Compound	Space group	System	Functional	Remark	Result
C10H10Cl2CdN2S2	Fdd2	-	ML-r2SCAN+rVV10	-	hole effective mass 6.1 m_0
MgAl2SnAs4	I-42m	Mg migration by the interstitial mechanism, charge: 2, path: the easiest	ML-r2SCAN+rVV10 on a learned potential's paths	-	diffusion barrier 0.84 eV
beryllium sulphide	F-43m	Cu_Be	ML-HSE06	further charges may be stable	trap level E_t − E_v (0/-) 1.59 eV
Cs2AlTi2BO8 (110) surface	Pna21	-	ML-r2SCAN	-	surface energy γ 0.70 J/m^2
Sr4Pd4O11	Pm	V_O^0, O-rich limit	ML-r2SCAN	-	formation enthalpy 1.02 eV
Zr2Cr3MoO16	Pnma	temperature: 300 K	ML-r2SCAN	-	lattice thermal conductivity κ_l in the absence of isotopic disorder 0.98 W/(m K)
β-Ga1.25Al0.75O3/β-Ga1.75In0.25O3, coherently strained to (001)-oriented β-Al0.75Ga1.25O3	-	-	an ML model of a dielectric-dependent hybrid + SOC	this method failed a lab check	valence band discontinuity ΔE_v (positive if higher in β-Al0.75Ga1.25O3) -0.12 eV
In2S3(001) [I41/amd] on top of In2Si2O7(110) [C2/m]	-	-	ML-r2SCAN+rVV10	this method failed a lab check	work of separation W_sep 0.80 J/m^2
CuGaSn2Te4 (110) surface	Pc	-	ML-r2SCAN	-	surface energy γ 0.20 J/m^2
Li6Si3Hg3Se4S8 (-111) surface	P1	from the bulk band edges	ML-r2SCAN	-	ionization potential (IP) 6.27 eV
BiIn3Se6	P21/m	-	ML-r2SCAN and r2SCAN+rVV10	-	ε(0) 42.0
Yb on CdS(000-1)	-	-	ML-r2SCAN	-	interface energy E_int -4.80 J/m^2
indium(III) phosphide	F-43m	vanadium substitutional on indium	ML-r2SCAN	further charges may be stable	trap level E_t − E_v (+/0) 0.12 eV
MgSb2H4F16	P-1	-	ML-r2SCAN+rVV10	-	hole effective mass 22.0 m_0
V5Si3/GaN(0001) contact	-	-	ML-r2SCAN with HSE06 band edges	this method failed a lab check	E_c − E_F at the interface 0.76 eV
calcium hafnium oxide (0001) surface	R-3	-	an ML model of the study of adsorption in HSE06+D4 (starting from r2SCAN's structures)	-	ΔE_O* (HSE06+D4) 3.16 eV